LaAu$_{4}$Al (Cmmm), (010) surface plane / ML-RPBE / ΔE_H (RPBE) 0.08 eV
junction between InAs and In$_{0.4375}$Al$_{0.5625}$As$_{0.5625}$Sb$_{0.4375}$, coherently strained to (001)-oriented InAs / ML-HSE06 + spin-orbit coupling (remark: this method failed a lab check) / ΔE$_{c}$ (In$_{0.4375}$Al$_{0.5625}$As$_{0.5625}$Sb$_{0.4375}$ relative to InAs) 0.92 eV
HfYCuGa (F-43m) / ML-r2SCAN meta-GGA / plasma energy ħω_p 3.33 eV
amorphous La70Nb30 oxide / ML-r2SCAN meta-GGA (remark: a learned potential made the glass) / static relative permittivity 24.4
Ni-Cu-Al glass (18 at.% Cu and 4 at.% Al, balance Ni) / ML-r2SCAN meta-GGA (remark: a learned potential made the glass; the modulus is about 15% above a fully relaxed glass's) / elastic modulus (E) 120 GPa
cubic CaO(100) deposited on rhombohedral Ba$_{3}$Nb$_{2}$O$_{8}$(01-12), lattice match 2 / ML-r²SCAN+rVV10 (remark: this method failed a lab check) / work of separation W$_{sep}$ 0.64 J/m2
Ba$_{2}$Ta$_{2}$TeO$_{10}$ (Pbca) / ML-r2SCAN meta-GGA / K$_{0}$ 92 GPa
hexagonal MoTe$_{2}$(0001)/orthorhombic YF$_{3}$(101) heterojunction / ML-r²SCAN+rVV10 with HSE06 band edges / ΔE$_{v}$ (MoTe$_{2}$ relative to YF$_{3}$) 5.66 eV
indium tin magnesium germanium oxide glass (In$_{0.55}$Sn$_{0.28}$Mg$_{0.11}$Ge$_{0.06}$O$_{1.615}$) / ML-r²SCAN+rVV10 (remark: a learned potential made the glass) / elastic modulus (E) 113 GPa
tetragonal SrTiN$_{2}$(001) deposited on trigonal Nd$_{2}$O$_{2}$S(0001), lattice match 2 / ML-r²SCAN+rVV10 (remark: this method failed a lab check) / work of separation W$_{sep}$ 0.82 J/m2
monolayer InSe on Ru(11-20) / ML-r²SCAN+rVV10 with HSE06 band edges (remark: this method failed a lab check) / electron injection barrier 1.03 eV
Rb2Y2PuS6 (C2/m) / ML-r2SCAN meta-GGA / m$_{h}$ 2.35 m_0
CsKZn3GeH2O6 (C2/m) / ML-r2SCAN meta-GGA / average electron effective mass 0.48 m_0
C$_{12}$H$_{10}$N$_{4}$O$_{3}$ (P-1) / ML-r²SCAN+rVV10 / average electron effective mass 7.5 m_0
AlLaON glass (34.5 at.% Al, 9.2 at.% La, 37.7 at.% O and 18.6 at.% N) / ML-r2SCAN meta-GGA (remark: a learned potential made the glass) / static relative permittivity 13.4
GaP/Si0.8125Ge0.1875 on GaAs(110) / ML-HSE06 + spin-orbit coupling (remark: this method failed a lab check) / ΔE$_{c}$ (Si$_{0.8125}$Ge$_{0.1875}$ relative to GaP) -0.42 eV
Te-Sb-In glass (32 at.% Sb and 18 at.% In, balance Te) / ML-r²SCAN+rVV10 (remark: a learned potential made the glass) / formation energy -0.09 eV atom⁻¹
Y$_{3}$Sr$_{3}$Zn$_{8}$ (Immm) / ML-r2SCAN meta-GGA / plasma energy ħω_p 3.04 eV
CsAu(SO$_{4}$)$_{2}$ (P2$_{1}$/c) / ML-r2SCAN meta-GGA / ε$_{inf}$ 2.81
hafnium magnesium lanthanum strontium oxide glass (Hf$_{0.53}$Mg$_{0.19}$La$_{0.16}$Sr$_{0.12}$O$_{1.61}$) / ML-r²SCAN+rVV10 (remark: a learned potential made the glass) / formation energy -3.58 eV atom⁻¹
ScV$_{2}$ (Fd-3m), (331) surface plane / ML-r2SCAN meta-GGA / work function φ 3.40 eV
Hf$_{5}$O$_{3}$C (P6$_{3}$/mcm) / ML-r2SCAN meta-GGA / modulus of rigidity (G) 117 GPa
BiSc6Se5 (C2/m) / ML-r²SCAN+rVV10 / estimated band gap 0.00 eV
amorphous Si55Ca25W20 oxide / ML-r²SCAN+rVV10 (remark: a learned potential made the glass) / elastic modulus (E) 53 GPa
P-4m2 AlGaAs2(100) [zincblende (110)] on F-43m GaN(110) / ML-r²SCAN+rVV10 with HSE06 band edges / ΔE$_{v}$ (AlGaAs$_{2}$ relative to GaN) 1.60 eV
Sc$_{5}$Ni$_{3}$ (C2/m), (100) surface plane / ML-r2SCAN meta-GGA / r2SCAN-calculated adsorption energy E$_{ads}$ for CH$_{3}$ -0.31 eV
Ba3Sb2O8 (R-3m), (10-11) surface / ML-r2SCAN meta-GGA / surface energy γ 0.59 J/m2
Zr$_{3}$ScFe$_{2}$Co$_{2}$ (R-3m) / ML-r2SCAN meta-GGA / heat of formation -0.14 eV atom⁻¹
CaFeNiO4 (I4mm) / ML-r2SCAN meta-GGA / K$_{0}$ 168 GPa
cubic RuAl(100) deposited on tetragonal PbTiO$_{3}$(100) / ML-r²SCAN+rVV10 with HSE06 band edges (remark: this method failed a lab check) / electron injection barrier 0.80 eV
Mg$_{4}$Ru$_{7}$Rh$_{7}$O$_{36}$ (I-4m2) / ML-r2SCAN meta-GGA / K$_{0}$ 186 GPa
ZrRh$_{5}$Te (P4/mmm), (001) surface plane / ML-RPBE / ΔE_H (RPBE) -0.55 eV